Values estimated by a neural network (not simulated directly)

ordered CdCu2Sn0.5Ge0.5S4 [Cm]
functional: ML-r2SCAN meta-GGA
ε∞ (r2SCAN): 9

Hf2RhAuSb2 [P2_12_12_1]
functional: ML-r2SCAN meta-GGA
ε∞: 20

BeSiS3 [C222]
functional: ML-HSE06 hybrid DFT
ε∞: 5.1

ordered Na0.5Li0.5Be2AlO4 [P-1]
functional: ML-r2SCAN meta-GGA
ε∞: 2.7

CrP2O6 [C2/c]
functional: ML-HSE06 hybrid DFT
ε∞: 2.7

TiSi3Ge3Pb2S7 [P-1]
functional: ML-HSE06 hybrid DFT
ε∞: 10

MnFe2TiO6 [I-43d]
functional: ML-r²SCAN+U and HSE06
ε∞: 4.8

TlLaTiTe4 [I-4]
functional: ML-HSE06 hybrid DFT
ε∞: 10

IrSbXeF12 [Cc]
functional: ML-r²SCAN+rVV10 and HSE06
ε∞: 2.4

AgMg2GaS4 [I-42m]
functional: ML-r2SCAN meta-GGA
ε∞: 4.8

Lu2SiO4(SO4) [I-4]
functional: ML-r2SCAN meta-GGA
ε∞ (r2SCAN): 3.5

La2InSbO7 [Imma]
functional: ML-r2SCAN meta-GGA
ε∞: 4.2

Cu2MnSnSSe3 [Cm]
functional: ML-HSE06 hybrid DFT
ε∞: 8

Mg5Ag2SbAs3 [P-1]
functional: ML-r2SCAN meta-GGA
ε∞: 13

MgIn2SnAs4 [I-42m]
functional: ML-r²SCAN and r²SCAN+rVV10
ε∞: 11

Ba2GeTe2Se2 [P21/m]
functional: ML-r²SCAN and r²SCAN+rVV10
ε∞: 6.4